Rough figures, taken from calculations and perturbed at random

formula; system; functional; remark; result
β-Ga2O3; S substituting for O beside substitutional S on the O sublattice; approximate HSE06; -; fixed-charge binding energy (q = 0) -0.06 eV
c-Si; Zn at a Si site paired with a Si interstitial; approximate HSE06; Zn_Si–Si_i(+2) has rearranged away from the named sites; binding energy (positive if they attract) (Zn_Si(0) + Si_i(+2) → Zn_Si–Si_i(+2)) 3.73 eV
ferroelectric orthorhombic HfO2; substitutional strontium on the hafnium sublattice beside nitrogen substituting for oxygen; approximate HSE06; -; thermodynamic -2/-3 level above the valence band 2.77 eV
α-Al2O3; silicon substituting for aluminum paired with interstitial oxygen; approximate HSE06; -; association energy for Si_Al(-1) + O_i(-2) → Si_Al–O_i(-3) 0.31 eV